Sn as a dilute alloying solute in Mo was studied in ML-r²SCAN, where its heat of solution from its element equals 0.58 eV.